Estimated by a model fitted to DFT

Q: What does ML-estimated HSE06 give for P on Si's site next to interstitial K in α-quartz SiO2 (remark: shallow levels aren't counted)?
A: The E_C − ε(+2/0) is 3.42 eV.